La2U2Se9 (space group Pmma)
functional: ML-r2SCAN+rVV10
reflectance (650 nm): 36.3 %

Mg6PtRh2 (space group P-62m)
functional: ML-r²SCAN
reflectance (650 nm): 60.8 %

SrLa2Fe10Pt5 (space group P2_1/m)
functional: ML-r²SCAN
reflectance (650 nm): 55.6 %

SrAg4Pt (space group F-43m)
functional: ML-r²SCAN
reflectance (650 nm): 64.2 %

MgTi5Ir6 (space group Immm)
functional: ML-r²SCAN
reflectance (650 nm): 55.1 %

Co5Au4 (space group I4/mmm)
functional: ML-r²SCAN
reflectance (650 nm): 68.7 %

LaAg3Au2 (space group P6/mmm)
functional: ML-r²SCAN
reflectance (650 nm): 66.3 %

Ta2Ga3 (space group Fdd2)
functional: ML-r²SCAN
reflectance (650 nm): 50.4 %

Ca2Cu3GaGe4 (space group P-4m2)
functional: ML-r²SCAN
reflectance (650 nm): 47.5 %

Ag2Sr9Sb (space group P4/mmm)
functional: ML-r²SCAN
reflectance (650 nm): 59.6 %

Mg3Ta14Ti15Sb5 (space group F-43m)
functional: ML-r²SCAN
reflectance (650 nm): 55.2 %

Dy9Ho3ZnGa8Au3 (space group P3m1)
functional: ML-r²SCAN
reflectance (650 nm): 56.3 %

Ho3Cu4Si2 (space group C2/m)
functional: ML-r²SCAN
reflectance (650 nm): 63.5 %

Mg2Ga7Ag2Au (space group P4/mmm)
functional: ML-r²SCAN
reflectance (650 nm): 77.7 %

YNbRu (space group P4/nmm)
functional: ML-r²SCAN
reflectance (650 nm): 51.8 %

Y5ScMg4 (space group P4/mmm)
functional: ML-r²SCAN
reflectance (650 nm): 52.1 %